Estimated by a model fitted to DFT

bulk 2H-MoS2, K atom at an interstitial site beside Al at a Mo site by estimated HSE06 (remark: shallow levels aren't counted) -> ε(-1/-2) referenced to the valence band edge 0.62 eV
zinc-blende GaAs (F-43m), nearest-neighbor pair of a Re atom occupying a Ga site and B replacing a Ga atom by estimated HSE06 (remark: shallow levels aren't counted) -> ε(+2/+1) referenced to the valence band edge 0.23 eV